# Learned estimates of DFT results for real and hypothetical materials (not first-principles results)

- orthorhombic Ni3GeAs [Pmmn], (011) facet: ML-RPBE H adsorption energy (RPBE) -0.24 eV
- monoclinic Sc4Ni2Sn5 [P2/m]: ML-r2SCAN meta-GGA bulk modulus B0 83 GPa
- La3Sc2Ga3O12 [Ia-3d], neutral Ga vacancy, Ga-rich: ML-r2SCAN meta-GGA E_form 8.95 eV
- ScAl3N4 (010) [Cm] [wurtzite (11-20)]/Al2O3 (0001) [R-3c] interface: ML-r²SCAN+rVV10 with HSE06 band edges ΔEv (film relative to the substrate) 1.76 eV